Predictions of a model fitted to DFT (not calculations).

[ML-r2SCAN+rVV10] amorphous In84Mg16 oxynitride with 30% N (remark: a learned potential made the glass): modulus of elasticity = 109 GPa
[ML-r2SCAN+rVV10] amorphous Nb0.58Se0.42 (remark: a learned potential made the glass): modulus of elasticity = 89 GPa
[ML-r²SCAN] Li2CdGe2BN5 (space group C2221), temperature: 300: directionally averaged lattice thermal conductivity κl at 300 K for a monoisotopic composition (Peierls–Boltzmann equation, r2SCAN) = 13.7 W/(m K)
[ML-r²SCAN] Mg2Ti2MnAgAu2 (space group P4/nmm), (111)-oriented surface: surface formation energy = 1.38 J m⁻²